Q: What does ML-r²SCAN+rVV10 give for the Td-WTe2–1L-Bi2Se3 interface?
A: The unrelaxed work of separation W_sep is 0.25 J m⁻².

Q: What does ML-r²SCAN+rVV10 give for the HfTe2–1L-SnS2 interface?
A: The unrelaxed work of separation W_sep is 0.21 J m⁻².

Q: What does ML-r²SCAN+rVV10 give for the IrTe2–1L-MoSi2N4 interface?
A: The unrelaxed work of separation W_sep is 0.29 J m⁻².

Task: estimate the ML-r²SCAN+rVV10 result for the Sc (0001)–1L-antimonene interface.
Answer: unrelaxed work of separation W_sep 3.53 J m⁻²

Q: What does ML-r²SCAN+rVV10 give for the VSe2–1L-SnO interface?
A: The unrelaxed work of separation W_sep is 0.24 J m⁻².

Task: estimate the ML-r²SCAN+rVV10 result for the HfSiS–1L-PtSe2 interface.
Answer: unrelaxed work of separation W_sep 0.30 J m⁻²

Task: estimate the ML-r²SCAN+rVV10 result for the 1T-TaS2–1L-α-In2Se3 (octahedral In down) interface.
Answer: unrelaxed work of separation W_sep 0.26 J m⁻²

Q: What does ML-r²SCAN+rVV10 give for the Bi (01-12)–1L-MoSe2 interface?
A: The unrelaxed work of separation W_sep is 0.36 J m⁻².

Task: estimate the ML-r²SCAN+rVV10 result for the CoSi2 (110)–1L-GeSe interface.
Answer: unrelaxed work of separation W_sep 1.85 J m⁻²

Q: What does ML-r²SCAN+rVV10 give for monolayer MoSSe (S side down) on Al(100)?
A: The unrelaxed work of separation W_sep is 0.49 J m⁻².

Q: What does ML-r²SCAN+rVV10 give for the Os (10-10)–1L-Bi2Te3 interface?
A: The unrelaxed work of separation W_sep is 3.21 J m⁻².

Q: What does ML-r²SCAN+rVV10 give for the Al (110)–1L-PdSe2 interface?
A: The unrelaxed work of separation W_sep is 1.99 J m⁻².

Q: What does ML-r²SCAN+rVV10 give for the Ni (111)–1L-HfSe2 interface?
A: The unrelaxed work of separation W_sep is 1.13 J m⁻².

Q: What does ML-r²SCAN+rVV10 give for the Ru (10-11)–1L-WSi2N4 interface?
A: The unrelaxed work of separation W_sep is 0.61 J m⁻².

Task: estimate the ML-r²SCAN+rVV10 result for the Fe (110)–1L-Bi2Te3 interface.
Answer: unrelaxed work of separation W_sep 2.30 J m⁻²

Task: estimate the ML-r²SCAN+rVV10 result for the Rh (110)–1L-MoTe2 interface.
Answer: unrelaxed work of separation W_sep 1.76 J m⁻²

Q: What does ML-r²SCAN+rVV10 give for the graphite–1L-BiOI interface?
A: The unrelaxed work of separation W_sep is 0.26 J m⁻².

Q: What does ML-r²SCAN+rVV10 give for monolayer InSe on Ru(0001)?
A: The unrelaxed work of separation W_sep is 1.46 J m⁻².

Q: What does ML-r²SCAN+rVV10 give for the Ta2Se–1L-α-In2Se3 (tetrahedral In down) interface?
A: The unrelaxed work of separation W_sep is 0.31 J m⁻².

Task: estimate the ML-r²SCAN+rVV10 result for the Ru (11-20)–1L-GaTe interface.
Answer: unrelaxed work of separation W_sep 2.28 J m⁻²

Task: estimate the ML-r²SCAN+rVV10 result for the Mo (110)–1L-GaSe interface.
Answer: unrelaxed work of separation W_sep 1.36 J m⁻²

Q: What does ML-r²SCAN+rVV10 give for the HfTe2–1L-BiOCl interface?
A: The unrelaxed work of separation W_sep is 0.20 J m⁻².

Task: estimate the ML-r²SCAN+rVV10 result for the IrTe2–1L-MoSSe (S side down) interface.
Answer: unrelaxed work of separation W_sep 0.32 J m⁻²

Task: estimate the ML-r²SCAN+rVV10 result for the Ru (11-20)–1L-GaS interface.
Answer: unrelaxed work of separation W_sep 1.66 J m⁻²

Task: estimate the ML-r²SCAN+rVV10 result for the Hf (0001)–1L-Bi2Se3 interface.
Answer: unrelaxed work of separation W_sep 5.18 J m⁻²

Task: estimate the ML-r²SCAN+rVV10 result for the Pd (100)–1L-SnS interface.
Answer: unrelaxed work of separation W_sep 2.48 J m⁻²

Q: What does ML-r²SCAN+rVV10 give for the IrO2 (110)–1L-GeS interface?
A: The unrelaxed work of separation W_sep is 2.77 J m⁻².

Task: estimate the ML-r²SCAN+rVV10 result for the Ga (010)–1L-GeS interface.
Answer: unrelaxed work of separation W_sep 1.12 J m⁻²

Q: What does ML-r²SCAN+rVV10 give for the Pd (110)–1L-ZrS3 interface?
A: The unrelaxed work of separation W_sep is 2.25 J m⁻².

Q: What does ML-r²SCAN+rVV10 give for the VTe2–1L-TiS3 interface?
A: The unrelaxed work of separation W_sep is 0.31 J m⁻².

Task: estimate the ML-r²SCAN+rVV10 result for the Cu3Au (111)–1L-WSSe (S side down) interface.
Answer: unrelaxed work of separation W_sep 0.72 J m⁻²

Task: estimate the ML-r²SCAN+rVV10 result for the IrO2 (110)–1L-Bi2Te3 interface.
Answer: unrelaxed work of separation W_sep 1.39 J m⁻²